Approximate values from a learned model for known or invented materials (not first-principles results).

Ti(101̄0) contact to ZrNCl monolayer by ML-r2SCAN+rVV10 with HSE06 band edges (remark: this method failed a lab check) => Schottky barrier Φn -0.23 eV
In(101) contact to WSSe monolayer (S side down) by ML-r2SCAN+rVV10 with HSE06 band edges (remark: this method failed a lab check) => Schottky barrier Φn 0.25 eV
Cd(101̄0) contact to BiOBr monolayer by ML-r2SCAN+rVV10 with HSE06 band edges (remark: this method failed a lab check) => Schottky barrier Φn -0.39 eV
In(101) contact to α-In₂Se₃ monolayer (tetrahedral In down) by ML-r2SCAN+rVV10 with HSE06 band edges (remark: this method failed a lab check) => Schottky barrier Φn 0.15 eV
CoSi₂(110) contact to HfS₂ monolayer by ML-r2SCAN+rVV10 with HSE06 band edges (remark: this method failed a lab check) => Schottky barrier Φn 0.35 eV
Cu(100) contact to ZrS₃ monolayer by ML-r2SCAN+rVV10 with HSE06 band edges (remark: this method failed a lab check) => Schottky barrier Φn 0.25 eV
monolayer PtTe2 on ZrSiS by ML-r2SCAN+rVV10 with HSE06 band edges (remark: this method failed a lab check) => Schottky barrier Φn 0.85 eV
IrO₂(110) contact to PtTe₂ monolayer by ML-r2SCAN+rVV10 with HSE06 band edges (remark: this method failed a lab check) => Schottky barrier Φn 0.81 eV
HfSiS contact to ZrNCl monolayer by ML-r2SCAN+rVV10 with HSE06 band edges (remark: this method failed a lab check) => Schottky barrier Φn 0.30 eV
ZrSiTe contact to WS₂ monolayer by ML-r2SCAN+rVV10 with HSE06 band edges (remark: this method failed a lab check) => Schottky barrier Φn 1.14 eV
Nb(110) contact to GaSe monolayer by ML-r2SCAN+rVV10 with HSE06 band edges (remark: this method failed a lab check) => Schottky barrier Φn 1.47 eV
monolayer TiS3 on Au(100) by ML-r2SCAN+rVV10 with HSE06 band edges (remark: this method failed a lab check) => Schottky barrier Φn 0.25 eV